Estimated by a model fitted to DFT

compound & case & method & remark & (+1/0) CTL above the VBM [eV] \\
\hline
monoclinic HfO$_{2}$ & interstitial Cr adjacent to the Hf self-interstitial & ML-predicted HSE06 & shallow levels aren't counted & 4.59 \\